Estimates from a network trained on simulations (not first-principles results).

GaP0.25As0.75/In0.25Al0.75As0.3125P0.6875 heterojunction, strained to In0.125Ga0.875As (001)
functional: ML-HSE06 + SOC
remark: this method failed a lab check
barrier height for holes going from GaAs0.75P0.25 to In0.25Al0.75As0.3125P0.6875: 0.6 eV

In0.0625Ga0.9375As0.4375Sb0.5625/In0.8125Al0.1875As0.625P0.375 on AlAs0.25Sb0.75(001)
functional: ML-HSE06 + SOC
remark: this method failed a lab check
barrier height for electrons going from In0.0625Ga0.9375As0.4375Sb0.5625 to In0.8125Al0.1875As0.625P0.375: -0.1 eV

Ba6Sr6Li2TlPd4 (P4/nmm, #129)
functional: ML-DFT-r2SCAN
estimated energy gap: 0.0 eV

Ti2MnNi3Sb3 (C2, #5)
functional: ML-DFT-r2SCAN
shear modulus of elasticity: 66 GPa

Co (Fm-3m), dilute In solute
functional: ML-DFT-r2SCAN
solution energy relative to the elemental solute: 1.0 eV

crystalline HfW/a-ZrO2 stack, with 7 interfacial O atoms per nm²
functional: ML-DFT-r2SCAN
remark: a learned potential made the glass
ideal work of separation with unrelaxed surfaces: 3.7 J/m²

a-Hf0.96Mg0.04O1.55N0.273
functional: ML-r²SCAN+rVV10
remark: a learned potential made the glass
density: 9.6 g cm⁻³

amorphous Hf36Ta32Zr32 oxide
functional: ML-DFT-r2SCAN
remark: a learned potential made the glass
ε(0): 20

YAg2AsSe4 (P2/m, #10)
functional: ML-DD-r²SCANH with spin-orbit coupling
estimated energy gap: 0.4 eV

TlZnCd3I9 (I4/mmm, #139)
functional: ML-r²SCAN+rVV10
electron band mass: 0.6 m0

Li impurity in Cu at T = 900 K
functional: ML-DFT-r2SCAN
Gibbs free energy of grain boundary segregation: -0.2 eV

ScCo6Ga6 (P6/mmm, #191)
functional: ML-DFT-r2SCAN
E_f: -0.3 eV per atom

Cr3Ta/a-HfO2 stack
functional: ML-DFT-r2SCAN
remark: a learned potential made the glass
ideal work of separation with unrelaxed surfaces: 3.2 J/m²

lanthanum oxychloride (001) [P4/nmm] on AgCu2PS4 (110) [Pmn21]
functional: ML-r²SCAN+rVV10
remark: this method failed a lab check
work of separation per unit area: 0.3 J/m²

SrCa2As2 (P-3m1, #164)
functional: ML-DFT-HSE06
electronic dielectric constant: 6.3

germanium/Al0.75In0.25As heterojunction, strained to InP (001)
functional: ML-HSE06 + SOC
remark: this method failed a lab check
barrier height for holes going from Ge to In0.25Al0.75As: 1.0 eV